ML-DFT-r2SCAN gives Mg<sub>18</sub>Te<sub>2</sub>W<sub>3</sub>SeN<sub>24</sub> (Pm, No. 6) an effective mass of electrons of 1.27 m_e.
ML-DD-RSH-CAM gives a native Er interstitial (Er<sub>i</sub>) in Er<sub>2</sub>Au<sub>5</sub>F<sub>21</sub> (P-1, No. 2) (remark: further charges may be stable; 4f levels left out) an acceptor ionization energy (0/-1) of 5.82 eV.
ML-DFT-PBEsol predicts that the (2-1-11) surface of GaSiO3 (P-31m) has an E<sub>vac</sub> − E<sub>VBM</sub> of 6.64 eV.
ML-DFT-HSE06 predicts that Sr<sub>2</sub>Cd<sub>2</sub>Te<sub>3</sub>Se (C2/c, No. 15) has a high-frequency dielectric constant of 6.46.
ML-DFT-r2SCAN gives a neutral vacancy on the S sublattice (VS) in Mn<sub>2</sub>SnS<sub>4</sub> (Cmmm, No. 65) (at the S-rich extreme) an E<sub>form</sub> of 1.96 eV.
ML-DFT-r2SCAN gives the (211) Ga<sub>2</sub>Pd<sub>4</sub>Ge<sub>3</sub> surface (P23, No. 195) a surface energy of 0.82 J/m^2.
ML-DFT-r2SCAN gives BaB<sub>2</sub>O<sub>3</sub>(OH)<sub>2</sub> (P2/c, No. 13) (evaluated at temperature T = 300 K) a phonon thermal conductivity of the isotopically pure crystal of 2.57 W/(m·K).
ML-DFT-r2SCAN gives RbRhH<sub>4</sub> (P-1, No. 2) (evaluated at temperature T = 300 K) a phonon thermal conductivity of the isotopically pure crystal of 2.41 W/(m·K).
ML-DFT-r2SCAN predicts that HgGa<sub>4</sub>As<sub>4</sub>Te (P1, No. 1) has a B<sub>0</sub> of 63 GPa.
ML-DFT-r2SCAN predicts that a-(Ga<sub>2</sub>O<sub>3</sub>)<sub>0.19</sub>(ZrO<sub>2</sub>)<sub>0.31</sub>(ZnO)<sub>0.262</sub>(TiO<sub>2</sub>)<sub>0.238</sub> (remark: a learned potential made the glass) has an ε<sub>s</sub> of 18.1.
ML-r²SCAN with hybrid band edges gives a-Ga<sub>0.9</sub>Tm<sub>0.1</sub>O<sub>1.5</sub> in contact with 4H-SiC (remark: a learned potential made the glass; this method failed a lab check; 4f levels left out) a conduction band step from 4H-SiC to Ga<sub>0.9</sub>Tm<sub>0.1</sub>O<sub>1.5</sub> of -0.86 eV.
ML-DFT-r2SCAN predicts that Ca<sub>4</sub>RuIn (R3m, No. 160) has an estimated band gap of 0.00 eV.